Estimates, from a fitted model

# ML-estimated enthalpy of formation [eV/at.]; ML-estimated volume modulus [GPa]; ML-estimated average atomic volume [Å³]; ML-estimated melting point [K]; ML-estimated Debye temperature θ_D [kelvin]
P₄Zr₃, -1.3, 130, 17.5, 2200, 422
Li₂HgBr₄ (lithium mercury bromide), -1.3, 19, 27, 610, 134
ErH3, -0.62, 90, 9.2, 1400, 424
Ce2O7Sc2, -3.8, 180, 12.8, 2300, 507
GeCl3, -1.0, 9, 29, 260, 144
BaCeS₃ (barium cerium sulfide), -2.3, 55, 28, 1800, 248
Ba₅VN₅ (barium vanadium nitride), -1.0, 57, 22, 1400, 222
TbTi₆Ni₂Ge₁₀ (terbium titanium nickel germanide), -0.65, 130, 16.0, 1700, 444